Surrogate-model predictions

* Fm-3m Tl2PtCl6(100) on P3121 GaPO4(10-12): ML-estimated r2SCAN+rVV10 work of separation (WoS) 0.26 J/m^2
* film of HoTl(110) on cadmium fluoride (110): ML-estimated r2SCAN+rVV10 (remark: this method failed a lab check: work of separation) work of separation (WoS) 2.64 J/m^2
* R-3m Sb2Te3(0001) on P63mc CdS(0001)B: ML-estimated r2SCAN+rVV10 work of separation (WoS) 0.39 J/m^2
* film of iridium(100) on aluminum arsenide (100): ML-estimated r2SCAN+rVV10 (remark: this method failed a lab check: work of separation) work of separation (WoS) 3.76 J/m^2